Estimates for ideal, clean interfaces

ML-r2SCAN+rVV10 predicts that a tetragonal V3B2(100)/fcc gold(100) junction has a work of separation of 4 J m-2.